Approximate values from a learned model for real and hypothetical materials:

ML-r2SCAN+SOC run on MgReH₉ [No. 194] finished: valence-band spin-splitting coefficient α = 0.0000 eV Å